Approximate values from a learned model for real and hypothetical materials (not calculations).

formula  theory  remark  formation energy E$_{f}$ [eV per atom]
La$_{28.3}$Si$_{9.9}$Ca$_{4.7}$O$_{37.7}$N$_{19.4}$ glass  ML-r2SCAN+rVV10  a learned potential made the glass  -2.79
CoPC glass (atomic ratio Co:P:C = 60:32:8)  ML-r2SCAN  a learned potential made the glass  -0.14
amorphous Ba38P30Ta19Si13 oxide  ML-r2SCAN+rVV10  a learned potential made the glass  -3.03
non-crystalline CoNbB (atomic ratio Co:Nb:B = 60:19:21)  ML-r2SCAN  a learned potential made the glass  -0.05
amorphous Al74Mg21P5 oxide  ML-r2SCAN+rVV10  a learned potential made the glass  -3.14
amorphous Co85Hf15 oxide  ML-r2SCAN+rVV10  a learned potential made the glass  -2.01
amorphous H62Si14C10N14 at 1.805 g/cm³  ML-r2SCAN+rVV10  a learned potential made the glass  -0.37
amorphous Si84Ta16 oxynitride with 50% N  ML-r2SCAN+rVV10  a learned potential made the glass  -1.93
amorphous Nb84Zr9Mg7 oxide  ML-r2SCAN+rVV10  a learned potential made the glass  -2.92
non-crystalline NiSi (atomic ratio Ni:Si = 72:28)  ML-r2SCAN  a learned potential made the glass  -0.36
InSbSe glass (atomic ratio In:Sb:Se = 18:11:71)  ML-r2SCAN+rVV10  a learned potential made the glass  -0.27
amorphous Ge37Sc34As29  ML-r2SCAN+rVV10  a learned potential made the glass  -0.58
SiSe glass (atomic ratio Si:Se = 27:73)  ML-r2SCAN+rVV10  a learned potential made the glass  -0.31
AgGeAs glass (atomic ratio Ag:Ge:As = 14:44:42)  ML-r2SCAN+rVV10  a learned potential made the glass  0.13
Si$_{31.1}$Al$_{8.8}$O$_{30.1}$N$_{30.1}$ glass  ML-r2SCAN+rVV10  a learned potential made the glass  -1.97
amorphous Sb34Se32S34  ML-r2SCAN+rVV10  a learned potential made the glass  -0.14